# Machine-learning estimates for materials that may not exist

At the ML-r2SCAN meta-GGA level, La12Co6Si (space group Im-3) shows a modulus of elasticity in shear of 14.4 GPa.
According to ML-r2SCAN+rVV10, YIn (space group Pm-3m) has a modulus of elasticity in shear of 22.8 GPa.
According to ML-r2SCAN meta-GGA, V6MoTc2 (space group C2/m) has a modulus of elasticity in shear of 90 GPa.
At the ML-DFT (PBEsol) level, RbNa3GaTa3O12 (space group P21/m) shows a modulus of elasticity in shear of 66 GPa.